Formula; Space group; Case; Theory; Phonon thermal conductivity [W/(m·K)]
tetragonal Ta2Rh2AgSb; I-42d, tetragonal; T = 300 K; ML-DFT-r2SCAN; 8.3